Estimates from a network trained on simulations for known or invented materials (not simulated directly).

Q: What does ML-r²SCAN+rVV10 give for a CsScP₂S₆(101̄1) slab [P312, #149] (from the bulk band edges)?
A: The VBM depth below vacuum is 6.05 eV.

Q: What does ML-r²SCAN give for Sc and Al on each other's sites in Al5Sc2 [Ibam] (charge: 0)?
A: The defect formation energy E_form of a closely spaced antisite pair is 1.81 eV.

Q: What does ML-r²SCAN give for Pd2As on GaSb(001)?
A: The interface energy per unit area is 0.19 J/m².

Q: What does an ML model of a dielectric-dependent hybrid with spin–orbit coupling give for the junction between β-(In₀.₁₂₅Ga₀.₈₇₅)₂O₃ and β-(Al₀.₆₂₅Ga₀.₃₇₅)₂O₃, coherently strained to (2̄01)-oriented β-Al₁.₅Ga₀.₅O₃ (remark: this method failed a lab check)?
A: The conduction band offset of β-Al₁.₂₅Ga₀.₇₅O₃ with respect to β-In₀.₂₅Ga₁.₇₅O₃ is 1.28 eV.

Q: What does ML-HSE06 with spin-orbit coupling where it matters, averaged at 300 K give for AgCoS₂ (silver cobalt sulfide) [P6₃/mmc, #194]?
A: The average hole effective mass (HSE06) is 1.78 m0.

Task: estimate the ML-r²SCAN result for an ordered Ta₀.₈Nb₀.₂Ru(001) slab [P4/mmm, #123].
Answer: surface energy 2.56 J/m²

Q: What does ML-r²SCAN+rVV10 with HSE06 band edges give for fluorite-structured strontium fluoride (111) with a cobalt(0001) overlayer?
A: The n-type Schottky barrier height is 3.45 eV.

Task: estimate the ML-r²SCAN+rVV10 result for the (101) surface of Cs5SnP3 [P21] (from the bulk band edges).
Answer: VBM depth below vacuum 1.93 eV

Task: estimate the ML-r²SCAN result for amorphous SiSrOxNy (Si:Sr = 60:40, O:N = 81:19) (remark: a learned potential made the glass).
Answer: energy of formation -2.73 eV/atom

Q: What does ML-r²SCAN with HSE06 band edges give for calcium substituting for aluminum in strontium thioaluminate [Fddd, #70] (defect formation energy minimized over growth conditions) (remark: further charges may be stable)?
A: The energy of defect formation with the Fermi level at the gap centre is 1.01 eV.

Task: estimate the ML-r²SCAN+rVV10 result for amorphous C54B37N9 at 2.944 g/cm³ (remark: a learned potential made the glass).
Answer: formation energy E_f 0.29 eV/atom

Q: What does ML-r²SCAN+U and HSE06 give for NiAlCrSe₄ (nickel aluminum chromium selenide) [P4₁22, #91]?
A: The optical permittivity ε_opt is 10.0.